Estimates, from a fitted model

# ML-estimated bulk modulus B [GPa]; ML-estimated atomic volume [Å³]; ML-estimated formation enthalpy [eV per atom]; ML-estimated Debye temperature [K]; ML-estimated melting point T_m [K]
RbCrFe4P4 = 67 16.14 -0.53 364 1470
Tl2ZnGeS4 = 30.4 24.2 -0.57 185 974
Ca2IBr5 = 16.2 35.1 -1.8 138 834
AsFe8Sc3 = 132 13.94 -0.34 425 1623
B2CaDy2O7 = 143 11.70 -3.5 492 1899
In0.4042Ga0.1348Nb3Te4 = 73 24.9 -0.53 215 1620
H0.03Hf0.97B2 = 261 9.74 -1.1 722 3617
MgP2 = 51 22.4 -0.53 412 1277
Gd0.02Tb0.98N = 173 15.02 -1.8 457 2789
RbCr4InO8 = 165 11.67 -2.3 478 2167
B2CCaRh2 = 173 12.32 -0.49 397 1749
K2H8CdS2O12 = 27.6 11.33 -1.5 319 716
AlFe2Ge = 182 12.23 -0.21 548 1469
As2Pd3S8 = 18.3 22.2 -0.27 186 834
Cr2SiN = 195 10.58 -0.49 664 1699
CaAl2As2PdS11 = 22.5 24.3 -0.74 243 919